Approximate values from a learned model for real and hypothetical materials:

formula	space group	case	theory	remark	result
(001)-oriented Ti4Sn3 surface	Pnma, no. 62	-	ML-DFT-r2SCAN	-	work function 4.18 eV
In0.5Ga0.5As0.9375Sb0.0625/InxAl1−xAs (x = 0.4375), pseudomorphic on GaAs(001)	-	-	ML-HSE06 with spin–orbit coupling	this method failed a lab check	hole barrier from the first layer into the second 0.45 eV
Co8Cu	Pnma, no. 62	-	ML-DFT-PBEsol	-	phonon-limited resistivity at 300 K 3.56 μΩ cm
YPO4	I41/a	-	ML-r²SCAN, quasi-harmonic to first order	-	mean linear thermal expansion at 300 K by r2SCAN 6.5 10⁻⁶/K
amorphous Nb20.3Si5.2La5.2O69.2	-	-	ML-DFT-r2SCAN	a learned potential made the glass	static dielectric constant 18.6
amorphous Ca28.8Hf14.2O57.1	-	-	ML-r²SCAN+rVV10	a learned potential made the glass	density 5.19 g/cm³
Ga2AsSb(001) contacted by ZrZn	-	-	ML-DFT-r2SCAN	-	interface energy -0.09 J/m²
Li3In2AlTe6	I-42d	(110) surface	ML-DFT-r2SCAN	-	ionization energy 5.80 eV
Hf8Ti3Ta5In12	P6mm, no. 183	-	ML-r²SCAN, quasi-harmonic to first order	-	mean linear thermal expansion at 300 K by r2SCAN 8.8 10⁻⁶/K
RuO3	Pnma	(100) surface	ML-r²SCAN+rVV10	-	work function 6.84 eV
Sr2CaMgZn2Ge6Au6	P4mm	-	ML-DFT-HSE06	-	estimated band gap 0.00 eV
amorphous Si29.7La7O50.7N12.7	-	-	ML-r²SCAN with HSE06's shift	a learned potential made the glass; this method failed a lab check	estimated Tauc gap 5.46 eV
GaAs1−xSbx (x = 0.0625)/AlAs, pseudomorphic on Zn0.6875Cd0.3125Se(001)	-	-	ML-HSE06 with spin–orbit coupling	this method failed a lab check	hole barrier from the first layer into the second 0.66 eV
ordered Zr0.8Ti0.2N	P-1, no. 2	-	ML-DFT-r2SCAN	-	estimated band gap 0.00 eV
(001)-oriented SrCa3Bi16Mo16 surface	P4/m, no. 83	-	ML-DFT-r2SCAN	-	surface energy 0.25 J/m2
Ni3NbO6	P-1	-	ML-DFT-r2SCAN	-	mean electron effective mass 4.2 m_e
amorphous Zr40W31Al29 oxide	-	-	ML-DFT-r2SCAN	a learned potential made the glass	static dielectric constant 13.5
NdLuSc2O6	P2_1/m, no. 11	-	ML-r²SCAN+rVV10	-	formation energy -3.88 eV/atom
AgCuInGaTe4	P2_1, no. 4	-	ML-DFT-r2SCAN	-	bulk modulus 47.3 GPa
(401)-oriented B13N2 surface	C2/m, no. 12	-	ML-DFT-r2SCAN	-	surface energy 2.56 J/m2
Sr2YZn3	Cmmm, no. 65	-	ML-DFT-r2SCAN	-	plasma frequency 3.85 eV
amorphous Fe65B18Si17	-	-	ML-DFT-r2SCAN	a learned potential made the glass	density 6.75 g/cm³
(101)-oriented SmNbSi surface	I4/mmm, no. 139	-	ML-DFT-r2SCAN	-	work function 3.16 eV
K3Bi5S2O13	P2_1/c, no. 14	-	ML-DFT-r2SCAN	-	static dielectric constant 22.6